Estimated by a model fitted to DFT

Ga2O3 (C2/m), migration of interstitial Si, β-phase, charge 0 by ML-predicted r2SCAN -> migration energy 0.66 eV
3C-SiC, Zr(Si) diffusing via V(Si) with charge -1 by ML-estimated HSE06 -> hopping barrier for long-range diffusion 4.42 eV